Estimates from a network trained on simulations for real and hypothetical materials (not calculations).

compound	space group	functional	predicted band-gap energy [eV]
intermetallic Sc$_{3}$IrCu	Cmcm	ML-DFT-HSE06	0.00